# Neural-network predictions for possibly hypothetical materials

ML-r2SCAN+rVV10 with HSE06 band edges run on Cmcm NiB(010) on P21/c ZrO2(11-1) (remark: this method failed a lab check) finished: n-type barrier height = 1.81 eV
ML-r2SCAN+rVV10 with HSE06 band edges run on Fm-3m Au(111) on R-3m KLaO2(10-14), fit 3 (remark: this method failed a lab check) finished: n-type barrier height = 3.40 eV
ML-r2SCAN+rVV10 with HSE06 band edges run on orthorhombic RuSb2(010) with a hexagonal Co(10-11) overlayer (remark: this method failed a lab check) finished: n-type barrier height = -0.13 eV
ML-r2SCAN+rVV10 with HSE06 band edges run on Fm-3m Pd(100) on Pnma BiCuS2(100) (remark: this method failed a lab check) finished: n-type barrier height = 0.39 eV